Values estimated by a neural network (not simulated directly).

Crystal & Functional & Remark & Result \\
\hline
junction between Al$_{0.125}$Ga$_{0.875}$As$_{0.125}$Sb$_{0.875}$ and In$_{0.5625}$Al$_{0.4375}$As, pseudomorphic on GaSb(110) & ML-HSE06 with spin–orbit coupling & this method failed a lab check & CBM of the second layer relative to the first layer -0.5 eV \\
indium fluoride (01$\bar{1}$2) (R$\bar{3}$c) grown on Ba$_2$PdF$_6$(111) (Cmce), lattice match 2 & ML-r2SCAN+rVV10 with HSE06 band edges & - & VBM of the film relative to the substrate -3.9 eV \\